Surrogate-model predictions

We ran ML-predicted HSE06 on the gallium–germanium complex (Ga_La–Ge_La) in A-La2O3 and found that its Eb (energy released on pairing) for Ga_La^{1+} + Ge_La^{1+} ⇌ (Ga_La-Ge_La)^{2+} is 0.33 eV.
We ran ML-predicted HSE06 on the boron–nickel complex (B_Si–Ni_i) in 4H-SiC and found that its Eb (energy released on pairing) for neutral pair from neutral constituents is 2.33 eV.
We ran ML-predicted HSE06 on interstitial Li next to interstitial vanadium (V, which isn't a vacancy) in α-Al2O3 (R-3c) and found that its Eb (energy released on pairing) for neutral pair from neutral constituents is 2.09 eV.
We ran estimated HSE06 on the hafnium–lithium complex (Hf_Ga–Li_Ga) in GaN and found that its Eb (energy released on pairing) for neutral pair from neutral constituents is 3.36 eV.